Estimates, from a fitted model

Columns: ML-estimated static relative permittivity; ML-estimated bulk modulus [GPa]
SeS2 (P41212, #92): 7.2 11
PbGe0.95Se0.05WO6: 31.7 80
TbCrS4 (terbium chromium sulfide): 13.5 77
Sr3LaTa2.4Nb0.6O12: 33.2 120
MgNi2V2O8 (magnesium nickel vanadium oxide): 8.5 120
ErHfTaO6 (erbium hafnium tantalum oxide): 22.3 170
KNaMoS4 (potassium sodium molybdenum sulfide): 8.8 17
Ba0.79Ca0.21O3Ti: 364 130
LiMgP0.95Cl0.05O4: 7.2 90
NaS3As (R3c): 9.8 18
Sr7Sc6In2O19 (strontium scandium indium oxide): 18.5 120
Ag2Eu1.363Tm0.087Ta3O10: 56 170
In2MoO6 (indium molybdenum oxide): 27.4 160
Ca3GeCl2O3.2Se0.8: 9.1 52
Sr2CdCrO6 (strontium cadmium chromium oxide): 16.2 110
La3Y2Ga3O12 (lanthanum yttrium gallium oxide): 15.2 130
Gd2MnZnO6 (gadolinium manganese zinc oxide) (P21/c, #14): 20.7 180
RuWO4 (ruthenium tungsten oxide) (I41/a, #88): 20.2 220
Cs2B4O7: 5.4 34
SrTi2ZnO6 (strontium titanium zinc oxide) (P4mm, #99): 339 150
CaHo3Co3V2O15: 15.6 140
TbFeSe3: 20.5 66
NaErSe2O8: 9.4 72
DyTiSbO6: 19.1 160
Ca3Fe(SeO3)4: 9.0 49
CaZn3Pb4O12 (calcium zinc lead oxide): 22.9 150
AlIrO6V: 13.2 170
Li2BaTiO4 (Fm-3m): 11.3 74
SnTe0.97Cl0.03 (Fm-3m, #225): 169 38
Sm3CoO6 (samarium cobalt oxide): 16.1 150
I2O7: 7.6 28
N2Br3: 5.4 9